# Learned estimates of DFT results (not simulated directly)

ML-r2SCAN+rVV10 run on amorphous Zn₀.₆₇W₀.₁₉Si₀.₁₄O₁.₅₂ (remark: a learned potential made the glass) finished: elastic modulus = 69 GPa
ML-r2SCAN+rVV10 run on amorphous silicon aluminum boron hafnium oxynitride (Al/(Si+Al+B+Hf) = 0.11, B/(Si+Al+B+Hf) = 0.1, Hf/(Si+Al+B+Hf) = 0.09, N/(N+O) = 0.14) (remark: a learned potential made the glass) finished: elastic modulus = 86 GPa
ML-r2SCAN+rVV10 run on amorphous Mg₀.₅B₀.₃₅Ca₀.₁₅ (mass density 1.936 g cm⁻³) (remark: a learned potential made the glass) finished: elastic modulus = 47 GPa
ML-r2SCAN+rVV10 run on amorphous Co-H (20 at.% H, balance Co, mass density 2.107 g cm⁻³) (remark: a learned potential made the glass) finished: elastic modulus = 162 GPa
ML-r2SCAN+rVV10 run on amorphous Se78Al16Ga6 oxide (remark: a learned potential made the glass) finished: elastic modulus = 42 GPa
ML-r2SCAN+rVV10 run on amorphous P60Ga24Zn16 oxide (remark: a learned potential made the glass) finished: elastic modulus = 56 GPa
ML-r2SCAN+rVV10 run on amorphous lanthanum hafnium zirconium oxynitride (Hf/(La+Hf+Zr) = 0.31, Zr/(La+Hf+Zr) = 0.24, N/(N+O) = 0.4) (remark: a learned potential made the glass) finished: elastic modulus = 104 GPa
ML-r2SCAN+rVV10 run on amorphous Hf73Ti15Al12 oxide (remark: a learned potential made the glass) finished: elastic modulus = 148 GPa
ML-r2SCAN meta-GGA run on amorphous B₀.₉₅Ta₀.₀₅ (remark: a learned potential made the glass; the modulus is about 15% above a fully relaxed glass's) finished: elastic modulus = 255 GPa
ML-r2SCAN meta-GGA run on amorphous Co₀.₈Zr₀.₁₁W₀.₀₉ (remark: a learned potential made the glass; the modulus is about 15% above a fully relaxed glass's) finished: elastic modulus = 153 GPa
ML-r2SCAN+rVV10 run on amorphous Si₀.₄₂Hf₀.₃₇Al₀.₂₁O₁.₉ (remark: a learned potential made the glass) finished: elastic modulus = 98 GPa
ML-r2SCAN meta-GGA run on amorphous Co80Zr15Cr5 (remark: a learned potential made the glass; the modulus is about 15% above a fully relaxed glass's) finished: elastic modulus = 138 GPa
ML-r2SCAN+rVV10 run on amorphous SiB (atomic ratio Si:B = 60:40, mass density 2.450 g cm⁻³) (remark: a learned potential made the glass) finished: elastic modulus = 157 GPa
ML-r2SCAN meta-GGA run on amorphous W₀.₅₈B₀.₂₇Zr₀.₁₅ (remark: a learned potential made the glass; the modulus is about 15% above a fully relaxed glass's) finished: elastic modulus = 231 GPa
ML-r2SCAN+rVV10 run on amorphous Se₀.₅₇Ge₀.₂₃Si₀.₂ (remark: a learned potential made the glass) finished: elastic modulus = 21 GPa
ML-r2SCAN+rVV10 run on amorphous Ti42Se54Te4 (remark: a learned potential made the glass) finished: elastic modulus = 56 GPa
ML-r2SCAN+rVV10 run on amorphous Si₀.₅₇Ca₀.₂₉Ba₀.₁₄O₁.₅₇ (remark: a learned potential made the glass) finished: elastic modulus = 64 GPa
ML-r2SCAN meta-GGA run on amorphous Cu67Ni21Ta8Zr4 (remark: a learned potential made the glass; the modulus is about 15% above a fully relaxed glass's) finished: elastic modulus = 105 GPa
ML-r2SCAN+rVV10 run on amorphous hafnium lanthanum oxynitride (La/(Hf+La) = 0.28, N/(N+O) = 0.15) (remark: a learned potential made the glass) finished: elastic modulus = 123 GPa
ML-r2SCAN+rVV10 run on amorphous La₀.₉₁Nb₀.₀₉O₁.₅₉ (remark: a learned potential made the glass) finished: elastic modulus = 78 GPa
ML-r2SCAN+rVV10 run on amorphous In₀.₅Hf₀.₂₇Te₀.₁₆Si₀.₀₇O₁.₇₅ (remark: a learned potential made the glass) finished: elastic modulus = 98 GPa
ML-r2SCAN meta-GGA run on amorphous Co₀.₅₇Ta₀.₂₇N₀.₁₆ (remark: a learned potential made the glass; the modulus is about 15% above a fully relaxed glass's) finished: elastic modulus = 179 GPa
ML-r2SCAN+rVV10 run on amorphous Ag₀.₄₉S₀.₂₇Ge₀.₂₄ (remark: a learned potential made the glass) finished: elastic modulus = 46 GPa
ML-r2SCAN+rVV10 run on amorphous B₀.₄₇Si₀.₃₈P₀.₁₅O₁.₈₄ (remark: a learned potential made the glass) finished: elastic modulus = 42 GPa